Q: What does ML-r²SCAN+rVV10 with HSE06 band edges give for the 1L-WS₂/Td-MoTe₂ interface (remark: this method failed a lab check)?
A: The electron barrier height is 0.95 eV.

Task: estimate the ML-HSE06 result for substitutional Ta on the W site (Ta_W) in triclinic silver pyrotungstate (Ag₂W₂O₇) (#2) (remark: further charges may be stable).
Answer: (0/−) level relative to the valence band maximum 0.46 eV

Q: What does ML-HSE06 give for a vanadium-on-Bi antisite in tetragonal bismuth vanadium tetraoxide (BiVO₄) (#88) (remark: further charges may be stable)?
A: The (0/−) level relative to the valence band maximum is 2.40 eV.

Q: What does ML-r2SCAN give for monoclinic U₇AgPd₄Te₇Se (#8)?
A: The bulk modulus B is 65 GPa.

Q: What does ML-r²SCAN with HSE06 band edges give for antisite Te on the Er sublattice in ClErO$_4$Te (C2/m) (remark: further charges may be stable; 4f levels left out)?
A: The (+/0) level relative to the valence band maximum is 2.28 eV.

Task: estimate the ML-r²SCAN+rVV10 result for amorphous B₂O₃–Nb₂O₅ (77 mol% B₂O₃, 23 mol% Nb₂O₅) (remark: a learned potential made the glass).
Answer: density ρ 2.70 g cm⁻³

Task: estimate the ML-r²SCAN+rVV10 result for Ca(111) on B2O3(01−11) (trigonal boria structure) (remark: this method failed a lab check).
Answer: work of separation 0.81 J/m2

Task: estimate the ML-r²SCAN+rVV10 with HSE06 band edges result for an aluminum(111) contact on magnesium titanate (01-12), coincidence cell 3 (remark: this method failed a lab check).
Answer: electron barrier height 0.88 eV

Task: estimate the ML-r2SCAN result for YTa36NbTlO35 (P3).
Answer: plasma frequency ωp 1.65 eV

Task: estimate the ML-r²SCANh result for orthorhombic Cu₂CdSiSe₄ (#31) (remark: without LO-TO splitting).
Answer: highest-frequency Γ mode without LO–TO splitting 424 cm^-1

Task: estimate the ML-r²SCAN+rVV10 result for bilayer WAg2S4 (remark: this method failed a lab check).
Answer: work of separation 0.235 J/m2

Task: estimate the ML model of a dielectric-dependent hybrid with spin–orbit coupling result for the β-In₀.₅La₁.₅O₃–β-Ga₁.₇₅Al₀.₂₅O₃ heterointerface on β-Ga₂O₃(−201) (remark: this method failed a lab check).
Answer: VBO (β-La₁.₅In₀.₅O₃ relative to β-Al₀.₂₅Ga₁.₇₅O₃) 0.49 eV

Q: What does ML-r²SCAN+rVV10 give for the (110) surface of Fe2VAl (Fm-3m)?
A: The surface energy γ is 3.55 J/m2.

Task: estimate the ML-r2SCAN result for monoclinic C₁₀H₈N₄S (#13).
Answer: hole effective mass 6.1 m_e

Q: What does ML-r²SCAN+rVV10 give for amorphous HfO₂–TiO₂–Nb₂O₅ (55.1 mol% HfO₂, 36.8 mol% TiO₂, 8.1 mol% Nb₂O₅) (remark: a learned potential made the glass)?
A: The formation energy per atom is -3.45 eV/atom.

Task: estimate the ML-r²SCAN+rVV10 result for amorphous Te₀.₅La₀.₅O₀.₉₁N₀.₅₆ (remark: a learned potential made the glass).
Answer: density ρ 5.82 g cm⁻³